compound & method & remark & hole barrier from the first layer into the second [eV] \\
\hline
AgTaO$_3$–PbSnO$_3$ heterointerface on a (001) KTaO$_3$ substrate & an ML model of a dielectric-dependent hybrid + SOC & this method failed a lab check & 0.1 \\